Learned estimates of DFT results for real and hypothetical materials (not first-principles results):

We ran ML-HSE06 on SrCaLa4W2O14 [P21/c] and found that its estimated VBM–CBM gap is 4.7 eV.

We ran ML-HSE06 on Zn5Cd3InTe6Se3 [#156] and found that its estimated VBM–CBM gap is 0.4 eV.

When LiYMg2S4 (lithium yttrium magnesium sulfide) [#10] is calculated with ML-DD-r2SCANH with spin-orbit coupling, the estimated VBM–CBM gap is 3.6 eV.

When Ba8Sb4O17 [#8] is calculated with ML-HSE06, the estimated VBM–CBM gap is 3.3 eV.

When B8H20Cl4MoO2 [#14] is calculated with ML-HSE06, the estimated VBM–CBM gap is 3.0 eV.

When In4AlSbP4 [#82] is calculated with ML-HSE06, the estimated VBM–CBM gap is 1.6 eV.

When ordered Ga0.25Sc0.75N [#215] is calculated with ML-DD-r2SCANH with spin-orbit coupling, the estimated VBM–CBM gap is 3.7 eV.

When LiU2NCl2 [#129] is calculated with ML-HSE06, the estimated VBM–CBM gap is 0.0 eV.

We ran ML-HSE06 on TaCrCd3Ga8Hg8S6 [#8] and found that its estimated VBM–CBM gap is 0.0 eV.

We ran ML-HSE06 on CoAl8Ga7Sb16 (cobalt aluminum gallium antimonide) [#8] and found that its estimated VBM–CBM gap is 0.2 eV.

When B22P4S3 [#12] is calculated with ML-G0W0 with spin-orbit coupling, the estimated VBM–CBM gap is 3.4 eV.

When Cs7Ba9Pa7Bi2O33 [#6] is calculated with ML-HSE06, the estimated VBM–CBM gap is 3.8 eV.

We ran ML-HSE06 on Al2V3Ge4O18 [#14] and found that its estimated VBM–CBM gap is 2.4 eV.

When Ce2TaReN6 (cerium tantalum rhenium nitride) [#14] is calculated with ML-HSE06, the estimated VBM–CBM gap is 0.0 eV.

When NaSr2(SO4)2(OH) [P3121] is calculated with ML-HSE06, the estimated VBM–CBM gap is 7.2 eV.

When In2CuAgSn2S8 [#74] is calculated with ML-HSE06, the estimated VBM–CBM gap is 1.2 eV.